Within ML-r2SCAN+rVV10, cubic AgBr(100) deposited on cubic TiNiSn(100) (remark: this method failed a lab check) is found to have a work of separation per unit area of 1.7 J/m2.